According to ML-r²SCAN, Mn2Si (P3m1, trigonal) has a plasma frequency of 2.54 eV.
According to ML-r2SCAN, from the Fermi surface, GaPdLa (P213, cubic) has a mean plasma frequency of 2.23 eV.
At the ML-r²SCAN level, Co2VPtC (P4/mmm) shows a plasma frequency of 3.09 eV.
At the ML-r²SCAN level, Mg3W2V4 (P-1, triclinic) shows a plasma frequency of 2.66 eV.
At the ML-r²SCAN level, GaZn2Sr2 (C2/m, monoclinic) shows a plasma frequency of 2.83 eV.
At the ML-r2SCAN+rVV10 level, Pd9Zr3K2P7 (P-6, hexagonal) shows a plasma frequency of 1.81 eV.
According to ML-r²SCAN, NdRu2P2 (I4/mmm) has a plasma frequency of 4.46 eV.
According to ML-r²SCAN, CuGa2Si2 (P-3m1) has a plasma frequency of 6.41 eV.
According to ML-r²SCAN, PdRhSc2C (P4/mmm, tetragonal) has a plasma frequency of 4.85 eV.
At the ML-r²SCAN level, TaCrO3 (P2/m, monoclinic) shows a plasma frequency of 2.13 eV.
At the ML-r²SCAN level, Al4CuIr3Y2 (P-4m2, tetragonal) shows a plasma frequency of 4.27 eV.
At the ML-r²SCAN level, Sn4IrNiCa2 (Amm2, orthorhombic) shows a plasma frequency of 4.19 eV.
According to ML-r²SCAN, Sc2Rh8As (Immm) has a plasma frequency of 3.53 eV.
At the ML-r²SCAN level, AlGa2La3 (P-3m1, trigonal) shows a plasma frequency of 3.15 eV.
At the ML-r²SCAN level, Pt3Fe (Pmmm, orthorhombic) shows a plasma frequency of 5.63 eV.
At the ML-r²SCAN level, W6Mo9ZnV8Zr (Pm, monoclinic) shows a plasma frequency of 4.45 eV.